Estimates from a network trained on simulations for known or invented materials (not calculations):

ML-DFT-r2SCAN run on NaAsSi2O6 (C2/c), absolute temperature 300 K finished: heat capacity weighted anharmonic linewidth percent of frequency = 2.5
ML-DFT-r2SCAN run on Sr2InAg3As4 (P-4m2) finished: resistivity times mean free path = 27 ×10⁻¹⁶ Ω m²